Machine-learning estimates, not calculations

compound, functional, remark, W_sep [J/m2]
rhombohedral RbIO3(11-20) deposited on orthorhombic LiC(011), ML-r2SCAN+rVV10, -, 0.64
Re(0001)/Y2Si2O7(111) (thortveitite structure) interface, ML-r2SCAN+rVV10, this method failed a lab check: a work of adhesion's change between two substrates, 1.01
Li(110)/MgO(001) (rock salt structure) interface, ML-r2SCAN+rVV10, this method failed a lab check: a work of adhesion's change between two substrates, 0.76
fcc Cu(100) deposited on orthorhombic YGe(010), ML-r2SCAN+rVV10, -, 2.56
C49 HfGe2(010) deposited on rhombohedral GeTe(11-20), ML-r2SCAN+rVV10, this method failed a lab check: work of separation, 1.44
I4/mcm Nb5Si3(100) on I41md NbP(001), ML-r2SCAN+rVV10, -, 4.34
Pt(111)/LaOBr(001) (matlockite structure) interface, ML-r2SCAN+rVV10, this method failed a lab check: a work of adhesion's change between two substrates, 0.55
tetragonal BaWO4(101) deposited on monoclinic Bi2O3(010), ML-r2SCAN+rVV10, -, 0.78
Ni(111)/BaO-terminated BaZrO3(001) (cubic perovskite structure) interface, ML-r2SCAN+rVV10, this method failed a lab check: a work of adhesion's change between two substrates, 1.04
trigonal Ti3O(0001) deposited on hexagonal Ta5N6(0001), ML-r2SCAN+rVV10, -, 3.13
cubic YMg(100) deposited on cubic LaRu2(111), ML-r2SCAN+rVV10, -, 2.53
cubic ZnFe2O4(100) deposited on orthorhombic SrHfO3(010), ML-r2SCAN+rVV10, -, 2.26
hexagonal Ti2GaC(10-10) deposited on cubic TiIr3(110), ML-r2SCAN+rVV10, -, 3.38
face-centered cubic Pd(110) deposited on rhombohedral LaAlO3(10-14), ML-r2SCAN+rVV10, this method failed a lab check: work of separation, 1.64
tetragonal Ag2BaGeS4(100) deposited on tetragonal TlInSe2(100), ML-r2SCAN+rVV10, -, 0.67
F-43m GaAs(100) on Fd-3m ZnCr2O4(100), ML-r2SCAN+rVV10, -, 2.12
Pb(111)/Al2O3(100) (β-gallia structure) interface, ML-r2SCAN+rVV10, this method failed a lab check: a work of adhesion's change between two substrates, 0.4
orthorhombic Bi2SiO5(110) deposited on monoclinic Sr2B2O5(001), ML-r2SCAN+rVV10, -, 1.51
hexagonal Mg(0001) deposited on hexagonal Pm(0001), ML-r2SCAN+rVV10, -, 1.6
Cmcm NbB(001) on P6222 NbGe2(10-10), ML-r2SCAN+rVV10, -, 3.42
orthorhombic V2B3(010) deposited on TaN(11-20) [P-62m], ML-r2SCAN+rVV10, -, 5.46
cubic ZrIr3(100) deposited on cubic CoAl2O4(100), ML-r2SCAN+rVV10, this method failed a lab check: work of separation, 3.05
tetragonal BaTiO3(110) deposited on tetragonal CuInS2(110), ML-r2SCAN+rVV10, -, 1.19
tetragonal CdSnAs2(110) deposited on rhombohedral GeTe(11-20), ML-r2SCAN+rVV10, -, 0.83
P63/mmc Hf(0001) on Fm-3m PbS(100), ML-r2SCAN+rVV10, this method failed a lab check: work of separation, 3.02
orthorhombic Ag3Sn(001) deposited on cubic HoTe(100), ML-r2SCAN+rVV10, -, 1.17
P-4m2 InGaAs2(112) [zincblende (110)] on P4/nmm LaOCl(001), ML-r2SCAN+rVV10, -, 0.23
trigonal Ni2In3(01-11) deposited on face-centered cubic Th(110), ML-r2SCAN+rVV10, -, 2.49
orthorhombic K2SO4(001) deposited on trigonal CaMg2Bi2(10-11), ML-r2SCAN+rVV10, -, 0.42
P63/mmc ZrNi3(10-11) on P63/mmc Ti2AlC(0001), ML-r2SCAN+rVV10, -, 5.09
P-6m2 TaN(11-20) on Pm-3m YPt3(111), ML-r2SCAN+rVV10, -, 4.31
cubic RuAl(110) deposited on hexagonal LiO(11-20), ML-r2SCAN+rVV10, this method failed a lab check: work of separation, 4.84